CdIn₂S₄ (space group P4̄2m) by ML-r²SCAN => electronic permittivity by r2SCAN 5.5
PdBr₂ bilayer by ML-r2SCAN+rVV10 (remark: this method failed a lab check) => work of separation 0.26 J/m²
TiSnO4 (space group I41md), N on Sn's site by ML-r2SCAN with HSE06 band edges (remark: further charges may be stable) => transition level above valence band (0/-1) 2.0 eV
LaIn₀.₇₅Sc₀.₂₅O₃–KNbO₃ heterointerface on La₀.₅Bi₀.₅LuO₃(001) by an ML model of a dielectric-dependent hybrid with spin–orbit coupling (remark: this method failed a lab check) => hole barrier from the first layer into the second -0.3 eV